Estimates from a network trained on simulations for materials that may not exist (not simulated directly)

When the KNb0.25Sb0.75O3/PbHf0.25Ti0.75O3 interface, pseudomorphic on PbSnO3(001) is calculated with an ML model of a dielectric-dependent hybrid+SOC (remark: this method failed a lab check), the band offset CBM(PbHf0.25Ti0.75O3) − CBM(KNb0.25Sb0.75O3) is 1.11 eV.
We ran an ML model of a dielectric-dependent hybrid+SOC on the β-Ga2O3/β-Al0.75In0.5Ga0.75O3 interface, pseudomorphic on β-Al0.5Ga1.5O3(001) (remark: this method failed a lab check) and found that its band offset CBM(β-Al0.75In0.5Ga0.75O3) − CBM(β-Ga2O3) is 0.00 eV.
When the β-Al0.75In0.25GaO3/β-Al0.25In0.5Ga1.25O3 interface, pseudomorphic on β-Al0.5Ga1.5O3(010) is calculated with an ML model of a dielectric-dependent hybrid+SOC (remark: this method failed a lab check), the band offset CBM(β-Al0.25In0.5Ga1.25O3) − CBM(β-Al0.75In0.25GaO3) is -0.86 eV.
When β-Al0.5In0.5GaO3/β-Al1.5In0.5O3 on β-Al0.75In0.5Ga0.75O3(−201) is calculated with an ML model of a dielectric-dependent hybrid+SOC (remark: this method failed a lab check), the band offset CBM(β-Al1.5In0.5O3) − CBM(β-Al0.5In0.5GaO3) is 0.82 eV.
We ran an ML model of a dielectric-dependent hybrid+SOC on the β-(Al0.75Ga0.25)2O3/β-AlGaO3 interface, pseudomorphic on β-Al0.5In0.25Ga1.25O3(−201) (remark: this method failed a lab check) and found that its band offset CBM(β-AlGaO3) − CBM(β-Al1.5Ga0.5O3) is -0.37 eV.
When PbSnO3/PbHf0.75Ti0.25O3 on LaYO3(001) is calculated with an ML model of a dielectric-dependent hybrid+SOC (remark: this method failed a lab check), the band offset CBM(PbHf0.75Ti0.25O3) − CBM(PbSnO3) is 0.61 eV.
We ran an ML model of a dielectric-dependent hybrid+SOC on the β-AlIn0.5Ga0.5O3/β-(Al0.25Ga0.75)2O3 interface, pseudomorphic on β-Ga2O3(010) (remark: this method failed a lab check) and found that its band offset CBM(β-Al0.5Ga1.5O3) − CBM(β-AlIn0.5Ga0.5O3) is 0.44 eV.
We ran an ML model of a dielectric-dependent hybrid+SOC on the KTaO3/LaScO3 interface, pseudomorphic on Ba0.5Pb0.5HfO3(001) (remark: this method failed a lab check) and found that its band offset CBM(LaScO3) − CBM(KTaO3) is 2.38 eV.
We ran an ML model of a dielectric-dependent hybrid+SOC on the β-(Al0.75In0.25)2O3/β-Al0.25In0.5Ga1.25O3 interface, pseudomorphic on β-In0.25Ga1.75O3(010) (remark: this method failed a lab check) and found that its band offset CBM(β-Al0.25In0.5Ga1.25O3) − CBM(β-Al1.5In0.5O3) is -1.06 eV.
We ran an ML model of a dielectric-dependent hybrid+SOC on AgNbO3/YGaO3 on KTa0.5Nb0.5O3(001) (remark: this method failed a lab check) and found that its band offset CBM(YGaO3) − CBM(AgNbO3) is 2.46 eV.
When the LaScO3/KTaO3 interface, pseudomorphic on BaHf0.75Sn0.25O3(001) is calculated with an ML model of a dielectric-dependent hybrid+SOC (remark: this method failed a lab check), the band offset CBM(KTaO3) − CBM(LaScO3) is -2.35 eV.
When the NaTaO3/BaSn0.25Ti0.75O3 interface, pseudomorphic on YInO3(001) is calculated with an ML model of a dielectric-dependent hybrid+SOC (remark: this method failed a lab check), the band offset CBM(BaSn0.25Ti0.75O3) − CBM(NaTaO3) is -0.45 eV.
We ran an ML model of a dielectric-dependent hybrid+SOC on the Sr0.5Pb0.5Hf0.25Ti0.75O3/BaSn0.5Ti0.5O3 interface, pseudomorphic on NdScO3(001) (remark: this method failed a lab check) and found that its band offset CBM(BaSn0.5Ti0.5O3) − CBM(Sr0.5Pb0.5Hf0.25Ti0.75O3) is 1.05 eV.
We ran an ML model of a dielectric-dependent hybrid+SOC on the PbTiO3/Ba0.5Pb0.5TiO3 interface, pseudomorphic on SrTiO3(001) (remark: this method failed a lab check) and found that its band offset CBM(Ba0.5Pb0.5TiO3) − CBM(PbTiO3) is -0.08 eV.
When the YLuO3/LaInO3 interface, pseudomorphic on PrScO3(001) is calculated with an ML model of a dielectric-dependent hybrid+SOC (remark: this method failed a lab check), the band offset CBM(LaInO3) − CBM(YLuO3) is -1.69 eV.
We ran an ML model of a dielectric-dependent hybrid+SOC on the BiInO3/SrHf0.25Ti0.75O3 interface, pseudomorphic on AgTaO3(001) (remark: this method failed a lab check) and found that its band offset CBM(SrHf0.25Ti0.75O3) − CBM(BiInO3) is -0.68 eV.
We ran an ML model of a dielectric-dependent hybrid+SOC on the YInO3/LaGa0.25Sc0.75O3 interface, pseudomorphic on CaTiO3(001) (remark: this method failed a lab check) and found that its band offset CBM(LaGa0.25Sc0.75O3) − CBM(YInO3) is 1.25 eV.
When the K0.5Na0.5Ta0.5Nb0.5O3/KNbO3 interface, pseudomorphic on SrHf0.75Sn0.25O3(001) is calculated with an ML model of a dielectric-dependent hybrid+SOC (remark: this method failed a lab check), the band offset CBM(KNbO3) − CBM(K0.5Na0.5Ta0.5Nb0.5O3) is -0.36 eV.
When the β-(Al0.25Ga0.75)2O3/β-Al1.25In0.5Ga0.25O3 interface, pseudomorphic on β-AlIn0.25Ga0.75O3(−201) is calculated with an ML model of a dielectric-dependent hybrid+SOC (remark: this method failed a lab check), the band offset CBM(β-Al1.25In0.5Ga0.25O3) − CBM(β-Al0.5Ga1.5O3) is 0.28 eV.
When the YScO3/BiAl0.5Lu0.5O3 interface, pseudomorphic on Ba0.5Sr0.5HfO3(001) is calculated with an ML model of a dielectric-dependent hybrid+SOC (remark: this method failed a lab check), the band offset CBM(BiAl0.5Lu0.5O3) − CBM(YScO3) is -2.31 eV.
We ran an ML model of a dielectric-dependent hybrid+SOC on the KTaO3/Sr0.5Pb0.5SnO3 interface, pseudomorphic on BaTiO3(001) (remark: this method failed a lab check) and found that its band offset CBM(Sr0.5Pb0.5SnO3) − CBM(KTaO3) is 0.23 eV.
We ran an ML model of a dielectric-dependent hybrid+SOC on the Sr0.5Pb0.5Hf0.75Sn0.25O3/SrHfO3 interface, pseudomorphic on Ba0.5Sr0.5Zr0.75Sn0.25O3(001) (remark: this method failed a lab check) and found that its band offset CBM(SrHfO3) − CBM(Sr0.5Pb0.5Hf0.75Sn0.25O3) is 0.96 eV.
When La0.5Bi0.5Sc0.5In0.5O3/LaScO3 on PbHf0.75Ti0.25O3(001) is calculated with an ML model of a dielectric-dependent hybrid+SOC (remark: this method failed a lab check), the band offset CBM(LaScO3) − CBM(La0.5Bi0.5Sc0.5In0.5O3) is 1.44 eV.
When the PbZr0.25Ti0.75O3/SrHf0.75Sn0.25O3 interface, pseudomorphic on LaAlS3(001) is calculated with an ML model of a dielectric-dependent hybrid+SOC (remark: this method failed a lab check), the band offset CBM(SrHf0.75Sn0.25O3) − CBM(PbZr0.25Ti0.75O3) is 2.69 eV.
When the K0.5Ag0.5NbO3/Ba0.5Pb0.5TiO3 interface, pseudomorphic on LaInO3(001) is calculated with an ML model of a dielectric-dependent hybrid+SOC (remark: this method failed a lab check), the band offset CBM(Ba0.5Pb0.5TiO3) − CBM(K0.5Ag0.5NbO3) is 0.25 eV.
When the SrSnO3/BiScO3 interface, pseudomorphic on SrZrO3(001) is calculated with an ML model of a dielectric-dependent hybrid+SOC (remark: this method failed a lab check), the band offset CBM(BiScO3) − CBM(SrSnO3) is 0.66 eV.
When the CaHfO3/YScO3 interface, pseudomorphic on KNbO3(001) is calculated with an ML model of a dielectric-dependent hybrid+SOC (remark: this method failed a lab check), the band offset CBM(YScO3) − CBM(CaHfO3) is 0.44 eV.
We ran an ML model of a dielectric-dependent hybrid+SOC on the Sr0.5Ca0.5HfO3/Sr0.5Pb0.5HfO3 interface, pseudomorphic on LaAl0.75Ga0.25O3(001) (remark: this method failed a lab check) and found that its band offset CBM(Sr0.5Pb0.5HfO3) − CBM(Sr0.5Ca0.5HfO3) is -1.27 eV.
When the β-(Al0.75In0.25)2O3/β-(In0.125Ga0.875)2O3 interface, pseudomorphic on β-Al0.75Ga1.25O3(−201) is calculated with an ML model of a dielectric-dependent hybrid+SOC (remark: this method failed a lab check), the band offset CBM(β-In0.25Ga1.75O3) − CBM(β-Al1.5In0.5O3) is -1.02 eV.
When the Ca0.5Pb0.5TiO3/Ba0.5Pb0.5SnO3 interface, pseudomorphic on PbZr0.75Sn0.25O3(001) is calculated with an ML model of a dielectric-dependent hybrid+SOC (remark: this method failed a lab check), the band offset CBM(Ba0.5Pb0.5SnO3) − CBM(Ca0.5Pb0.5TiO3) is -0.43 eV.
We ran an ML model of a dielectric-dependent hybrid+SOC on the KTaO3/PbSnO3 interface, pseudomorphic on CaTiO3(001) (remark: this method failed a lab check) and found that its band offset CBM(PbSnO3) − CBM(KTaO3) is 0.17 eV.
We ran an ML model of a dielectric-dependent hybrid+SOC on the NaSbO3/SrSnO3 interface, pseudomorphic on Sr0.5Ca0.5ZrO3(001) (remark: this method failed a lab check) and found that its band offset CBM(SrSnO3) − CBM(NaSbO3) is 1.37 eV.